ML estimates

With ML-r2SCAN, we obtain for Nb₂RuPt in P4/mmm a vibrational free energy (298 K) of -26 meV/atom.
With ML-r2SCAN+U, we obtain for ZnCo3F8 in C222 a vibrational free energy (298 K) of 13 meV/atom.
Calculations on KLiTmCl₅ in P2₁/c with ML-r2SCAN yield a vibrational free energy (298 K) of -28 meV/atom.
Calculations on YCrSiO₅ in Pbam with ML-r2SCAN+U yield a vibrational free energy (298 K) of 66 meV/atom.
Calculations on Ce(SeO₄)F in C2/m with ML-r2SCAN yield a vibrational free energy (298 K) of 26 meV/atom.
With ML-r2SCAN, we obtain for Pd5Ga2O8 in C2/m a vibrational free energy (298 K) of 39 meV/atom.
With ML-r2SCAN, we obtain for CsSmP2S6 in P21 a vibrational free energy (298 K) of -5 meV/atom.
With ML-r2SCAN, we obtain for SrCaSi in P4/nmm a vibrational free energy (298 K) of -31 meV/atom.